| Compound | Symmetry | Theory | Clamped-ion dielectric permittivity ε(∞) |
|---|---|---|---|
| Cd4PTe2I | Pmn21 | ML-HSE | 6.61 |
| Fe4Sb2O9 | Pbam | ML-r2SCANh | 4.81 |
| MgNi(SO$_{4}$)$_{2}$ | C2/m | ML-HSE | 2.69 |
| Rb$_{2}$PtI$_{4}$·2H$_{2}$O | P4$_{2}$/mnm | ML-HSE | 3.57 |